Surrogate-model predictions

Q: What does ML-estimated HSE06 give for diffusion of the Fe_Zr-V_Zr complex in monoclinic ZrO2 (-3 charge state)?
A: The migration barrier is 2.91 eV.

Task: estimate the estimated r2SCAN result for Pd migration by the interstitial mechanism in ZnSe [F-43m] (zinc-blende, charge 0).
Answer: migration barrier 0.46 eV